A fitted model's guesses for known or invented materials:

| Formula | Symmetry | Case | Functional | Valence band maximum below the vacuum level [eV] |
|---|---|---|---|---|
| NaAlS2 | R-3c | (02-21) surface, from the bulk band edges | ML-HSE06 | 6.22 |
| orthorhombic CeTeF(101) surface | Pnma | from the bulk band edges | ML-r2SCAN+rVV10 | 4.51 |
| ScCrN2 | R-3m | (10-14) surface, from the bulk band edges | ML-r2SCAN | 3.74 |
| orthorhombic LaVO₄(010) surface | Cmcm | from the bulk band edges | ML-r2SCAN | 7.81 |
| Ni3NbO6 | C2/c | (11-1) surface, from the bulk band edges | ML-r2SCAN+U | 6.03 |
| orthorhombic BaAc₂ZnO₅(100) surface | Pnma | from the bulk band edges | ML-HSE06 | 4.79 |
| orthorhombic Na₅MnZr₂F₁₅(010) surface | Cmcm | from the bulk band edges | ML-HSE06 | 6.46 |
| NiFe2F8 | P21/c | (010) surface, from the bulk band edges | ML-r2SCAN+U | 9.77 |
| cubic Si₃Sb₄O₁₂(110) surface | I4̄3d | from the bulk band edges | ML-HSE06 | 7.16 |
| orthorhombic Ba₂GeSe₂S₂(010) surface | Ama2 | from the bulk band edges | ML-r2SCAN+rVV10 | 4.35 |
| tetragonal CaSO₄(001) surface | I4₁/a | from the bulk band edges | ML-HSE06 | 8.87 |
| monoclinic Cu₂O(CrO₄) | C2/m | (101̄) face, from the bulk band edges | ML-HSE06 | 8.08 |
| monoclinic AlInBi₂Se₂S₄(010) surface | Cm | from the bulk band edges | ML-HSE06 | 6.32 |
| CdAlPSe | R3m | (11-20) surface, from the bulk band edges | ML-HSE06 | 6.13 |
| rhombohedral Tl₂Hg(SeO₃)₂(101̄4) surface | R3̄m | from the bulk band edges | ML-HSE06 | 6.36 |